V2Zn6PtRh3 (space group C2/m) by ML-r2SCAN => Curie Weiss temperature -202 K
OPtSiY4 (space group No. 63) by ML-r2SCAN => reflectance (633 nm) 47.9 %
Cr7Nd8O24Ru (space group No. 2) by ML-r²SCAN+U (remark: 4f moments left out) => magnetisation 0.071 T
Ga6Pd5Rh (space group No. 12) by ML-r2SCAN => cohesive energy with spin-orbit coupling 4.09 eV/atom